Estimates, from a fitted model

Each compound, then its ML-estimated band gap [electron volts]
RbGaTe2: 1.7
P2_1/c Fe2O2S3Sb2: 1.3
I-42d Cd2STe0.9O0.1: 1.5
YRbTe3O8: 3.5
Nb2PdS6: 0.8
Cs4Ga2O5: 4.1
Ga1.55Cu0.45S2.7: 2.5
P-1 KDyF5: 3.2